ML estimates

formula, functional, remark, ideal work of separation [J/m²]
"hexagonal Sr(10-10)/hexagonal AlTi4N3(0001) stack, lattice match 2", ML-r²SCAN+rVV10, this method failed a lab check, 1.96